Estimated by a model fitted to DFT

{"formula": "Pt3Sn(111) on Ta-ended TaN(10−11) (tungsten carbide structure)", "xc": "surrogate r²SCAN+rVV10", "remark": "this method has passed no lab check, and failed one on pairs that react", "work of separation [J m-2]": 4.35}
{"formula": "cubic Al(110)/cubic TaRuSb(100)", "xc": "surrogate r²SCAN+rVV10", "remark": "this method failed a lab check: work of separation", "work of separation [J m-2]": 2.51}
{"formula": "rhombohedral BaTiF6(01-12)/cubic RbI(100)", "xc": "surrogate r²SCAN+rVV10", "work of separation [J m-2]": 0.28}
{"formula": "Ca(111)–ZrSi2(001) (C49 type) interface", "xc": "surrogate r²SCAN+rVV10", "remark": "this method has passed no lab check, and failed one on pairs that react", "work of separation [J m-2]": 1.9}
{"formula": "I-4 Zr3Te(100) on Fm-3m LiBr(110)", "xc": "surrogate r²SCAN+rVV10", "remark": "this method failed a lab check: work of separation", "work of separation [J m-2]": 0.76}
{"formula": "Pa-3 MgTe2(100) on Fm-3m NaF(100)", "xc": "surrogate r²SCAN+rVV10", "work of separation [J m-2]": 0.2}
{"formula": "tetragonal MoO2(001)/cubic Mo3Ga(111)", "xc": "surrogate r²SCAN+rVV10", "work of separation [J m-2]": 3.41}
{"formula": "Zr(0001)–VSi-terminated V3Si(001) (A15 type) interface", "xc": "surrogate r²SCAN+rVV10", "remark": "this method has passed no lab check, and failed one on pairs that react", "work of separation [J m-2]": 4.23}
{"formula": "P42/mnm SnO2(110) on Fm-3m GeTe(100)", "xc": "surrogate r²SCAN+rVV10", "work of separation [J m-2]": 1.17}
{"formula": "rhombohedral PrAlO3(0001)/orthorhombic LaGaO3(110)", "xc": "surrogate r²SCAN+rVV10", "work of separation [J m-2]": 2.86}
{"formula": "P4/nmm HfSiS(001) on Fm-3m Pt(100)", "xc": "surrogate r²SCAN+rVV10", "work of separation [J m-2]": 2.06}
{"formula": "hexagonal AuSn(0001)/tetragonal FePt(001)", "xc": "surrogate r²SCAN+rVV10", "work of separation [J m-2]": 3.45}
{"formula": "trigonal SrMg2As2(10-11)/cubic MgO(100)", "xc": "surrogate r²SCAN+rVV10", "work of separation [J m-2]": 0.51}
{"formula": "tetragonal Pd4Se(001)/hexagonal Ti(10-11)", "xc": "surrogate r²SCAN+rVV10", "work of separation [J m-2]": 5.07}
{"formula": "cubic La(111)/hexagonal TaS2(0001)", "xc": "surrogate r²SCAN+rVV10", "work of separation [J m-2]": 2.64}
{"formula": "Ga(010)–ZrO2(111) (baddeleyite structure) interface", "xc": "surrogate r²SCAN+rVV10", "remark": "this method failed a lab check: a work of adhesion's change between two substrates", "work of separation [J m-2]": 0.69}
{"formula": "Pm-3m RuAl(100) on P21/c MoO2(010)", "xc": "surrogate r²SCAN+rVV10", "work of separation [J m-2]": 2.66}
{"formula": "hexagonal Pm(0001)/orthorhombic SrCaGe(001)", "xc": "surrogate r²SCAN+rVV10", "remark": "this method failed a lab check: work of separation", "work of separation [J m-2]": 1.4}
{"formula": "cubic MgCu2(111)/tetragonal Ta2B(001)", "xc": "surrogate r²SCAN+rVV10", "work of separation [J m-2]": 3.76}
{"formula": "hexagonal Ti(10-11)/trigonal Ta2N(0001)", "xc": "surrogate r²SCAN+rVV10", "work of separation [J m-2]": 6.16}
{"formula": "R-3m PdCoO2(01-12) on C2/c V2Se9(110)", "xc": "surrogate r²SCAN+rVV10", "remark": "this method failed a lab check: work of separation", "work of separation [J m-2]": 0.89}
{"formula": "hexagonal WC(10-10)/InSe(0001) (P63/mmc)", "xc": "surrogate r²SCAN+rVV10", "remark": "this method failed a lab check: work of separation", "work of separation [J m-2]": 0.31}
{"formula": "P-6m2 MoP(0001) on C2/m BaBiO3(111)", "xc": "surrogate r²SCAN+rVV10", "remark": "this method failed a lab check: work of separation", "work of separation [J m-2]": 3.61}
{"formula": "P63/mcm Y5Ge3(0001) on P63/mmc C(0001)", "xc": "surrogate r²SCAN+rVV10", "work of separation [J m-2]": 1.04}
{"formula": "Au(111)–Ti2N(111) (anti-rutile type) interface", "xc": "surrogate r²SCAN+rVV10", "remark": "this method has passed no lab check, and failed one on pairs that react", "work of separation [J m-2]": 2.59}
{"formula": "Pnma PtGe(011) on Fm-3m Rb2Te(111)", "xc": "surrogate r²SCAN+rVV10", "remark": "this method failed a lab check: work of separation", "work of separation [J m-2]": 0.47}
{"formula": "P21212 Pd7Se4(010) on Pm-3m CoAl(111)", "xc": "surrogate r²SCAN+rVV10", "work of separation [J m-2]": 3.53}
{"formula": "tetragonal Nb3Si2(110)/tetragonal CuPN2(110)", "xc": "surrogate r²SCAN+rVV10", "remark": "this method failed a lab check: work of separation", "work of separation [J m-2]": 3.73}
{"formula": "cubic NdHg(111)/cubic Si(100)", "xc": "surrogate r²SCAN+rVV10", "remark": "this method failed a lab check: work of separation", "work of separation [J m-2]": 2.53}
{"formula": "I4/mmm BaO2(001) on I41/amd TiO2(112)", "xc": "surrogate r²SCAN+rVV10", "work of separation [J m-2]": 0.72}
{"formula": "P63/mmc YSF(10-10) on Pm-3m KTaO3(110)", "xc": "surrogate r²SCAN+rVV10", "work of separation [J m-2]": 1.22}
{"formula": "hexagonal Nb2AlC(0001)/hexagonal YSi2(10-11)", "xc": "surrogate r²SCAN+rVV10", "work of separation [J m-2]": 3.79}